Surrogate-model predictions

orthorhombic SrSn(001) on wurtz-stannite Cu$_2$ZnSiS$_4$(010) by ML-predicted r2SCAN+rVV10 (remark: this method failed a lab check: work of separation) -> work of separation per unit area 0.81 J m⁻²
cubic LaSe(100) on monoclinic HfTe$_3$(001) by ML-predicted r2SCAN+rVV10 -> work of separation per unit area 1.47 J m⁻²